{"formula": "amorphous (SiO2)0.634(La2O3)0.22(MgO)0.146", "xc": "ML-r2SCAN with HSE06's shift", "remark": "a learned potential made the glass; this method failed a lab check", "estimated Tauc gap [eV]": 6.42}
{"formula": "Cu3Sc2O6", "sg": "P1", "case": "(100) surface", "xc": "ML-r2SCAN+rVV10", "surface energy [J/m2]": 1.19}